# Estimates from a network trained on simulations for materials that may not exist

Calculations on the (111) facet of Sc₄Ru₃Sb (Im3̄m) with ML-r2SCAN meta-GGA yield a workfunction of 3.74 eV.